At the ML-r2SCAN level, a (001)-oriented surface of Dy3Ho2Si3Te4O14 (P21, no. 4) shows a surface energy σ of 0.65 J m-2. According to ML-r2SCAN, a (10-11)-oriented surface of Lu2NiP2 (P63/mmc, no. 194) has an electron work function of 3.43 eV. According to ML-HSE06, C18H34CoN4O14 (P-1, no. 2) has an estimated VBM–CBM gap of 3.94 eV. At the ML model of a learned potential level, a-GeAsSe (atomic ratio Ge:As:Se = 40:7:53) shows a density of 4.49 g/cm3.